* LaNi₂PN (space group Cmcm, No. 63), (111) surface: ML-r2SCAN work function Φ 3.34 eV